Surrogate-model predictions

monoclinic HfO2, Nb atom occupying a Hf site paired with a Cu atom at an interstitial site by ML-estimated HSE06 (remark: shallow levels aren't counted) → +1/0 ionization level above the VBM 4.09 eV
bixbyite In2O3 [Ia-3], Mo on In's site next to Mo on In's site by estimated HSE06 (remark: shallow levels aren't counted) → +5/+4 charge-state transition energy above the VBM 0.84 eV